crystal	symmetry	case	functional	remark	result
triclinic SrAg2ZnF8	#2	-	ML-DFT-r2SCAN	-	shear modulus 19.8 GPa
Cu3NbTe4	P-43m	Nb on Cu's site	ML-r2SCAN+rVV10 with HSE06 band edges	further charges may be stable	(+1/0) level relative to the valence band maximum 0.58 eV
amorphous La51Hf39Zr10 oxynitride with 39% N	-	-	ML-DFT-r2SCAN	a learned potential made the glass	dielectric constant κ (static) 25.2
Sc2V2C3	C2/m	-	ML-DFT-r2SCAN	-	resistivity ρ at 300 K 35.8 μΩ·cm
cubic NaY6Se9IO3	#206	migration of the Se vacancy, ion charge: -2, path: the easiest	ML-HSE06 on a learned potential's paths	-	Em 0.68 eV
Ta4IrC2	Cmcm	(041) surface	ML-DFT-r2SCAN	-	E_surf 2.70 J m-2
amorphous Se64Al36 oxynitride with 28% N	-	-	an ML model of a learned potential	-	density 3.69 g/cm³
Os(10-10) contact to single-layer GaS	-	-	ML-r2SCAN+rVV10	-	energy per unit area to separate the interface into unrelaxed slabs 1.32 J m-2
In0.4375Al0.375Ga0.1875As/In0.9375Ga0.0625As on GaAs0.1875Sb0.8125(001)	-	-	ML-HSE06 with spin–orbit coupling	this method failed a lab check	Ec(In0.9375Ga0.0625As) - Ec(In0.4375Al0.375Ga0.1875As) -0.50 eV
tetragonal MgPt7Si2	#139	(111) slab	ML-DFT-r2SCAN	-	E_vac − EF 4.91 eV
tetragonal Cu2ZnGeS4	#121	Mn at the Ge position, optimal growth conditions for forming the defect	ML-r2SCAN with HSE06 band edges	further charges may be stable	defect formation energy at mid-gap 0.73 eV
tetragonal Sr3Te2S	#86	(210) slab	ML-DFT-r2SCAN	-	ionization energy 4.61 eV
amorphous SiO2/HfO2 with a mixed-oxide dipole layer (75% Al, 25% Ba)	-	-	ML-DFT-r2SCAN	a learned potential made the glass; this method failed a lab check; the HfO2 is largely crystalline	ΔVT -0.402 V
PbTiO3/PbHf0.5Sn0.5O3 on Ba0.5Ca0.5HfO3(001)	-	-	an ML model of a dielectric-dependent hybrid with spin–orbit coupling	this method failed a lab check	Ev(PbTiO3) - Ev(PbHf0.5Sn0.5O3) 0.42 eV
amorphous Si0.9Lu0.1O1.95 on Ge	-	-	ML-r2SCAN with hybrid band edges	a learned potential made the glass; this method failed a lab check	CBO (Si0.9Lu0.1O1.95 relative to Ge) 4.23 eV
AlSb/ZnMgTe (87.5% Zn) heterostructure, strained to InP (001)	-	-	ML-HSE06 with spin–orbit coupling	this method failed a lab check	Ec(Zn0.875Mg0.125Te) - Ec(AlSb) 0.36 eV
(Ta2O5)0.664(Al2O3)0.206(MgO)0.131 glass	-	-	ML-r2SCAN with HSE06's shift	a learned potential made the glass; this method failed a lab check	predicted Tauc gap 4.78 eV
InBi contact on 6H-SiC(0001)	-	-	ML-r2SCAN with HSE06 band edges	this method failed a lab check	electron Schottky barrier 1.02 eV
CsCeSe2	P63/mmc	-	ML-DFT-HSE06	-	ion-clamped dielectric constant 4.69
monoclinic Ca2TaIrO6	#12	-	ML-DFT-HSE06	-	ion-clamped dielectric constant 4.99
orthorhombic MnBi3	#44	(101) slab	ML-r2SCAN+D4	-	E_vac − EF 4.09 eV
monoclinic MnScO4	#13	-	ML-r2SCAN+rVV10, without spin-orbit coupling, averaged at 300 K, over all directions	-	⟨mh*⟩ 3.5 m₀
orthorhombic In8C	#28	-	ML-DFT-r2SCAN	-	resistivity ρ at 300 K 31.2 μΩ·cm
SiGe (3.125% Ge)/Al0.6875Ga0.3125As0.5P0.5 heterostructure, strained to Si (001)	-	-	ML-HSE06 with spin–orbit coupling	this method failed a lab check	Ec(Al0.6875Ga0.3125As0.5P0.5) - Ec(Si0.96875Ge0.03125) 0.24 eV